Estimates for ideal, clean interfaces

crystal; method; remark; result
V(110) on Al-ended Ta2AlC(0001) (211 MAX structure); estimated r²SCAN+rVV10; this method has passed no lab check, and failed one on pairs that react; work of interfacial separation per unit area 4 J m⁻²
Fm-3m YSb(100) on Pm-3m YPt3(110); estimated r²SCAN+rVV10; -; interface separation energy 2.8 J m⁻²
TaSi2(0001)/ScPd3(110); estimated r²SCAN+rVV10; -; interface separation energy 4.1 J m⁻²
NbAs(103)/Ca2Si(011); estimated r²SCAN+rVV10; this method failed a lab check: work of separation; interface separation energy 1.7 J m⁻²
RuAl(110) on a CdF2(110) substrate; estimated r²SCAN+rVV10; this method failed a lab check: a work of adhesion's change between two substrates; work of interfacial separation per unit area 1.6 J m⁻²
CuCl(110)/Li3Sb(110); estimated r²SCAN+rVV10; -; interface separation energy 0.9 J m⁻²
Sb2Se3(100)/SrCN2(01-12); estimated r²SCAN+rVV10; -; interface separation energy 0.3 J m⁻²
Ta2Ni(211)/RbSmO2(10-14); estimated r²SCAN+rVV10; this method failed a lab check: work of separation; interface separation energy 1.5 J m⁻²